Estimated by a model fitted to DFT

| Crystal | Theory | Remark | Work of separation [J/m²] |
|---|---|---|---|
| Re(0001) on B-ended ZrB2(0001) (aluminium diboride structure) | ML-r²SCAN+rVV10 | this method has passed no lab check, and failed one on pairs that react | 5.9 |
| cubic Rb2TeCl6 (110) grown on monoclinic Cu2SiS3 (010) | ML-r²SCAN+rVV10 | - | 0.4 |
| Pm-3m Ti3AlC(111) on Pm-3m Cu3Au(111) | ML-r²SCAN+rVV10 | - | 3.6 |
| trigonal SrMg2As2 (10-11) grown on wurtz-stannite Cu2HgSiSe4 (010) | ML-r²SCAN+rVV10 | - | 0.6 |
| fcc Cu (110) grown on ZrSi2-type HfGe2 (021) | ML-r²SCAN+rVV10 | - | 2.6 |
| P63/mmc Ti(0001) on I4/mcm SrS2(100) | ML-r²SCAN+rVV10 | this method failed a lab check: work of separation | 3.8 |
| Fm-3m PbS(100) on Fm-3m K2Te(111) | ML-r²SCAN+rVV10 | - | 0.3 |
| cubic SiC2N4 (111) grown on cubic HfO2 (111) | ML-r²SCAN+rVV10 | - | 1.3 |
| P63/mmc YSF(0001) on Cmcm BaZnOS(110) | ML-r²SCAN+rVV10 | - | 1.1 |
| monoclinic HfSe3 (10-1) grown on zinc-blende ZnTe (110) | ML-r²SCAN+rVV10 | - | 0.2 |
| L21 Co2MnAl (110) grown on monoclinic ZrTe3 (001) | ML-r²SCAN+rVV10 | - | 1.8 |
| Fm-3m Au(111) on I41/a CaMoO4(101) | ML-r²SCAN+rVV10 | this method failed a lab check: work of separation | 0.6 |
| rhombohedral As (0001) grown on tetragonal Bi2O2Se (112) | ML-r²SCAN+rVV10 | this method failed a lab check: work of separation | 0.4 |
| hexagonal ZnO (10-10) grown on tetragonal CdGeAs2 (100) | ML-r²SCAN+rVV10 | - | 1 |
| P63/mmc Cd(10-10) on Cmcm Fe3Al2Si4(021) | ML-r²SCAN+rVV10 | - | 1.7 |
| tetragonal TiAl3 (001) grown on trigonal Ta2C (0001) | ML-r²SCAN+rVV10 | - | 4.8 |